In place of calculations or measurements, all entries below give a machine-learned model's estimate of what the named method would yield. Some random noise has been added.

Going by ML-HSE06, the binding energy (separated minus paired, all defects neutral) for the first-neighbour pair formed by Br at a site normally held by As and a single Br atom replacing As in In0.5Ga0.5As, with In and Ga in alternate (001) planes (the real alloy is mostly random) should be -0.07 eV.
The ML-HSE06 result for the pair binding strength (energy by which the neutral pair lies below its separate neutral constituents) of vanadium at an interstitial site directly beside substitutional Sr on the Ge site in rutile GeO2 is 5.90 eV.
When the nearest-neighbour configuration of Na substituting for Ge and one Cl atom in an interstitial position in quartz-type GeO2 is treated with ML-HSE06, the defect-pair binding energy (all species neutral, positive for attraction) is 3.62 eV.
As for the first-neighbour pair formed by Pd occupying one In site and an empty Ga lattice site in InGaAs2 (remark: all defects neutral), the binding energy with ML-HSE06 comes out at about 0.2 eV.
For a single Mn interstitial in the first coordination shell of an interstitial Zr atom in quartz-type GeO2 (remark: all defects neutral), we find the ML-HSE06 binding energy to be 0.59 eV.
According to ML-HSE06, the neutral-pair binding energy (positive when the pair is more stable than its separate neutral parts) for a complex of Bi substituting for Zn and B substituting for Zn at nearest-neighbour separation in zinc-blende ZnTe equals 0.7 eV.
Within ML-HSE06, the pair stabilization energy (energy saved by combining two neutral defects into a neutral complex) for an interstitial Nb atom and a single P atom replacing N side by side in AlN comes to 1.7 eV.
As for the nearest-neighbour pair of a single Sc interstitial and the O monovacancy in litharge-type SnO, the neutral binding energy (referenced to the two isolated neutral defects, positive if pairing is favoured) with ML-HSE06 comes out at 0.3 eV.
The ML-HSE06 binding energy (energy released when two neutral defects form a neutral pair) for a single Au atom replacing Zn paired with the Be-on-Zn substitution at nearest-neighbour distance in ZnSe is 0.80 eV.
